# Properties predicted by machine learning (not calculations)

Within ML-HSE06 hybrid DFT, K11Al5O12 (P1) is found to have a predicted band-gap energy of 2.69 eV.
yttrium molybdate (Y<sub>2</sub>Mo<sub>3</sub>O<sub>12</sub>) (C2/c) was studied in ML-HSE06 hybrid DFT, where its predicted band-gap energy equals 4.60 eV.
ordered Mg<sub>0.4</sub>Zn<sub>0.6</sub>TiO<sub>3</sub> (R-3) was studied in ML-HSE06 hybrid DFT, where its predicted band-gap energy equals 4.67 eV.
Within ML-HSE06 hybrid DFT, disodium ditungstate (Na<sub>2</sub>W<sub>2</sub>O<sub>7</sub>) (P4<sub>1</sub>2<sub>1</sub>2) is found to have a predicted band-gap energy of 3.97 eV.
Cs<sub>2</sub>CaZnCl<sub>6</sub> (Fm-3m) was studied in ML-HSE06 hybrid DFT, where its predicted band-gap energy equals 5.68 eV.
CrNbMoO6 (P42nm) was studied in ML-HSE06 hybrid DFT, where its predicted band-gap energy equals 1.38 eV.
Within ML-HSE06 hybrid DFT, Li<sub>2</sub>BeS<sub>2</sub> (Ibam) is found to have a predicted band-gap energy of 4.61 eV.
Within ML-HSE06 hybrid DFT, Fr<sub>2</sub>KCdF<sub>6</sub> (Fm-3m) is found to have a predicted band-gap energy of 0.00 eV.
CuZn<sub>2</sub>GaSe<sub>4</sub> (I-42m) was studied in ML-DD-RSH-CAM with spin-orbit coupling, where its predicted band-gap energy equals 2.32 eV.
AsIrF6 (I4/m) was studied in ML-HSE06 hybrid DFT, where its predicted band-gap energy equals 3.52 eV.
Within ML-HSE06 hybrid DFT, PdBS<sub>4</sub> (P-1) is found to have a predicted band-gap energy of 1.28 eV.
Zn<sub>3</sub>B<sub>7</sub>O<sub>13</sub>F boracite was studied in ML-HSE06 hybrid DFT, where its predicted band-gap energy equals 6.52 eV.